Rough figures, taken from calculations and perturbed at random

We ran approximate HSE06 on a tungsten substitutional on indium adjacent to interstitial oxygen in bixbyite In2O3 in Ia-3, cubic and found that its binding energy E_b for Fermi energy at the conduction band edge (isolated defects minus complex) is 3.7 eV. When Sc on Hf's site in monoclinic HfO2 in P21/c is calculated with approximate HSE06, the (0/-1) CTL above the VBM is 0.6 eV. We ran approximate HSE06 on a calcium substitutional on aluminum adjacent to an oxygen substitutional on nitrogen in w-AlN and found that its binding energy E_b for neutral defects (isolated defects minus complex) is 5.99 eV. We ran approximate r²SCAN on Hf migration by the interstitial mechanism in Si2N2O in Cmc21 (orthorhombic, charge +2, unpaired electrons: 2) and found that its barrier to migration in the [0 0 1] direction is 0.78 eV. We ran approximate HSE06 on a tin substitutional on gallium adjacent to a hydrogen interstitial defect in hexagonal GaN and found that its binding energy E_b for Fermi energy at the valence band edge (isolated defects minus complex) is -0.66 eV. We ran approximate HSE06 on an yttrium substitutional on germanium in quartz-type GeO2 (remark: Y_Ge can rearrange into a lower defect; the host may rearrange around Y_Ge(+1)) and found that its (+1/0) CTL above the VBM is 1.17 eV. When migration of the silver interstitial in corundum Al2O3 (q=+2, unpaired electrons: 1) is calculated with approximate r²SCAN, the 3D migration barrier is 1.58 eV. We ran approximate HSE06 on a magnesium substitutional on gallium adjacent to a silicon substitutional on gallium in ZB GaAs and found that its binding energy E_b for neutral defects (isolated defects minus complex) is 2.15 eV.